## Sr3Al6Si2Se16 (Pnma)
ML-r2SCAN results
estimated E_gap: 2.7 eV

## amorphous SiO2/HfO2 with an oxide layer of B
ML-r2SCAN results
remark: a learned potential made the glass; this method failed a lab check; the HfO2 is largely crystalline
shift in threshold voltage: -0.14 V